Machine-learning estimates for materials that may not exist (not calculations):

At the ML-r²SCAN+rVV10 level, orthorhombic OsSeF$_5$ in Pna2$_1$, #33 shows a spacing between the uppermost valence band and the next one of like spin of 0.001 eV.
At the ML-r²SCAN+U level, tetragonal Mg$_{30}$CoAlO$_{32}$ in P4/mmm, #123 shows a spacing between the uppermost valence band and the next one of like spin of 0.028 eV.
At the ML-r²SCAN+rVV10 level, triclinic Ge$_{10}$H$_{13}$CuN$_3$O$_6$ in P-1, #2 shows a spacing between the uppermost valence band and the next one of like spin of 0.250 eV.
According to ML-r²SCAN+rVV10, monoclinic Ce$_3$V$_7$Ga$_4$Se$_3$S$_{18}$ in C2, #5 has a spacing between the uppermost valence band and the next one of like spin of 0.022 eV.
At the ML-r²SCAN+U+rVV10 level, monoclinic ReMo$_2$Cl$_{12}$ in C2/c, #15 shows a spacing between the uppermost valence band and the next one of like spin of 0.010 eV.
According to ML-r²SCAN+rVV10, monoclinic CdIn$_6$ReHgCl$_{14}$ in P2$_1$/c, #14 has a spacing between the uppermost valence band and the next one of like spin of 0.017 eV.
According to ML-r²SCAN+rVV10, triclinic KPuH$_2$Cl$_8$ in P-1, #2 has a spacing between the uppermost valence band and the next one of like spin of 0.061 eV.
According to ML-r²SCAN+rVV10, KLaMnS3 in Cmcm has a spacing between the uppermost valence band and the next one of like spin of 0.000 eV.
At the ML-r²SCAN+U level, InUCl5 in I41md shows a spacing between the uppermost valence band and the next one of like spin of 0.023 eV.
According to ML-r²SCAN+U, triclinic Pb$_2$CoTeO$_6$ in P-1, #2 has a spacing between the uppermost valence band and the next one of like spin of 0.030 eV.
At the ML-r²SCAN+U level, monoclinic Sr$_{12}$Zn$_2$Mn$_6$O$_{25}$ in C2/m, #12 shows a spacing between the uppermost valence band and the next one of like spin of 0.026 eV.
According to ML-r²SCAN+U, orthorhombic CuAs$_2$O$_6$ in Pnna, #52 has a spacing between the uppermost valence band and the next one of like spin of 0.003 eV.
According to ML-r²SCAN+U, hexagonal LaCoO$_3$ in P6$_3$/mmc, #194 has a spacing between the uppermost valence band and the next one of like spin of 0.003 eV.
At the ML-r²SCAN+rVV10 level, CsPuH2Br8 in P-1 shows a spacing between the uppermost valence band and the next one of like spin of 0.033 eV.
According to ML-r²SCAN+U, monoclinic PbCrF$_5$ in P2$_1$/c, #14 has a spacing between the uppermost valence band and the next one of like spin of 0.003 eV.
According to ML-r²SCAN+rVV10, Sc2Bi2NpS6 in Cc has a spacing between the uppermost valence band and the next one of like spin of 0.059 eV.
At the ML-r²SCAN+U level, tetragonal Ba$_2$MnGeO$_6$ in P-42m, #111 shows a spacing between the uppermost valence band and the next one of like spin of 0.020 eV.
According to ML-r²SCAN+U, triclinic Ti$_3$Cr$_2$FeO$_{12}$F$_6$ in P1, #1 has a spacing between the uppermost valence band and the next one of like spin of 0.044 eV.
At the ML-r²SCAN+U level, monoclinic Ba$_3$Co$_2$TaO$_9$ in C2, #5 shows a spacing between the uppermost valence band and the next one of like spin of 0.073 eV.
According to ML-r²SCAN+U, orthorhombic CsNiPO$_4$ in Pna2$_1$, #33 has a spacing between the uppermost valence band and the next one of like spin of 0.002 eV.
According to ML-r²SCAN+rVV10, tetragonal Rb$_2$Cu$_2$TiTe$_4$ in P4$_2$/mcm, #132 has a spacing between the uppermost valence band and the next one of like spin of 0.087 eV.
At the ML-r²SCAN+U+rVV10 level, monoclinic Rb$_2$NiI$_4$ in P2$_1$/m, #11 shows a spacing between the uppermost valence band and the next one of like spin of 0.008 eV.
At the ML-r²SCAN level, rhombohedral Sr$_6$V$_5$O$_{15}$ in R32, #155 shows a spacing between the uppermost valence band and the next one of like spin of 0.004 eV.
At the ML-r²SCAN+rVV10 level, triclinic K$_3$CeZrSeS$_5$ in P-1, #2 shows a spacing between the uppermost valence band and the next one of like spin of 0.159 eV.